These calculated values have been blurred a little, so none is exact

Task: estimate the approximate HSE06 result for Mn interstitial [+3] in tetragonal SrTiO3 (unpaired electrons: 4).
Answer: activation energy for migration (in all three dimensions) 1.71 eV

Q: What does approximate HSE06 give for the Ga interstitial in charge state +3 in rutile SnO2?
A: The long-range migration barrier (along [0 0 1]) is 0.24 eV.

Q: What does approximate r2SCAN give for the -1 state of the As_P-V_P pair in zinc-blende GaP?
A: The migration barrier (in all three dimensions) is 2.72 eV.

Task: estimate the approximate r2SCAN result for molybdenum migration by the interstitial mechanism in LiTaO3 (R3c) (rhombohedral, charge +2, unpaired electrons: 2).
Answer: kinetic barrier to long-range diffusion (in all three dimensions) 2.68 eV

Q: What does approximate r2SCAN give for interstitial nitrogen diffusion in Pt (Fm-3m) (fcc)?
A: The diffusion barrier (in all three dimensions) is 1.65 eV.

Q: What does approximate r2SCAN give for diffusing Cr interstitials [+1] in SiC (F-43m) (3C, unpaired electrons: 5)?
A: The migration barrier (in all three dimensions) is 3.15 eV.

Task: estimate the approximate r2SCAN result for Ru atom at an interstitial site, q = +4 in TiO2 (I41/amd) (anatase, unpaired electrons: 2).
Answer: migration barrier (in all three dimensions) 1.47 eV

Task: estimate the approximate r2SCAN result for Cl migration by the interstitial mechanism in BN (P63/mmc) (hexagonal, charge -1).
Answer: activation energy for migration (within the (0 0 1) plane) 0.09 eV

Task: estimate the approximate r2SCAN result for B atom at an interstitial site in charge state +3 in HfSiO4 (zircon-type).
Answer: diffusion barrier (along [0 0 1]) 0.27 eV

Task: estimate the approximate r2SCAN result for the +6 state of W in interstitial configuration in Hf0.5Zr0.5O2 in hafnia's polar orthorhombic form, with Hf and Zr in alternate (001) planes (remark: r2SCAN's barrier changed by -1.08 eV from the smaller supercell to the larger, so it may not be converged in the cell's size; In r2SCAN a form with the displaced host atom further from the guest, or the host further rearranged, lies up to 0.8 eV below the lowest compact form; The r2SCAN search in 96 sites also met a path whose top is at only about 2.0 eV).
Answer: migration enthalpy (along [0 0 1]) 3 eV

Q: What does approximate r2SCAN give for interstitial H atoms in charge state -1 in GaSb (F-43m) (zinc-blende)?
A: The rate-limiting migration barrier (in all three dimensions) is 0.92 eV.

Q: What does approximate r2SCAN give for Ti(Hf) diffusing via V(Hf) [-4] in monoclinic HfO2?
A: The energy barrier for diffusion (excluding formation) (along [0 0 1]) is 2.2 eV.

Q: What does approximate r2SCAN give for Ti migration by the vacancy mechanism in AlAs (F-43m) (zinc-blende, on Al's site, paired with a vacancy of Al, charge -2)?
A: The rate-limiting migration barrier (in all three dimensions) is 1.45 eV.

Task: estimate the approximate DFT (r2SCAN) result for vanadium migration by the interstitial mechanism in La2O3 (P-3m1) (hexagonal, charge +2, unpaired electrons: 3) (remark: The lowest form's or the saddle's largest moves, in the smaller cell and then in HSE06, add up to over 0.8 Å, so HSE06's value is less sure).
Answer: migration barrier (within the (0 0 1) plane) 1.66 eV

Q: What does approximate r²SCAN give for the vanadium–vacancy pair moving on the Au sublattice in fcc gold?
A: The migration barrier (in all three dimensions) is 0.73 eV.

Task: estimate the approximate r2SCAN result for Mg_int in the +2 charge state in zinc-blende ZnTe.
Answer: activation energy for migration (in all three dimensions) 0.62 eV

Task: estimate the approximate HSE06 result for migration of interstitial chromium in YOF (R-3m) (rhombohedral, charge +3, unpaired electrons: 3) (remark: r2SCAN's barrier changed by +0.56 eV from the smaller supercell to the larger, so it may not be converged in the cell's size; In r2SCAN the search met a form with two or more host atoms on other elements' sites, 2.6 eV under the path's top).
Answer: migration barrier (within the (0 0 1) plane) 3.62 eV

Task: estimate the approximate r2SCAN result for the +2 state of Fe in interstitial configuration in MgO (rock-salt, unpaired electrons: 4).
Answer: migration energy (in all three dimensions) 0.36 eV

Task: estimate the approximate r2SCAN result for In on Ir moving with a neighbouring V_Ir in fcc Ir.
Answer: kinetic barrier to long-range diffusion (in all three dimensions) 2.81 eV

Q: What does approximate r2SCAN give for Pd migration by the interstitial mechanism in ZnS (F-43m) (zinc-blende, charge 0)?
A: The hopping barrier for long-range diffusion (in all three dimensions) is 0.35 eV.

Task: estimate the approximate HSE06 result for the interstitial N atom in the -3 charge state in wurtzite BeO.
Answer: rate-limiting migration barrier (in all three dimensions) 2.5 eV

Task: estimate the approximate r2SCAN result for Re_Ag bound to a nearest-neighbour Ag vacancy in fcc Ag (remark: The lowest form has the vacancy as far from the guest as the definition allows, so they may repel, and be kept together only by the definition).
Answer: migration barrier (in all three dimensions) 0.81 eV

Q: What does approximate r2SCAN give for substitutional Cd on the Zn sublattice diffusing with a Zn vacancy in the -2 charge state in ZnSe (zinc-blende)?
A: The migration enthalpy (in all three dimensions) is 1.5 eV.